Machine-learning estimates, not calculations

PtIn$_{2}$ (111) on ThTe (110) by ML-r2SCAN+rVV10 -> work of separation 1.6 J/m²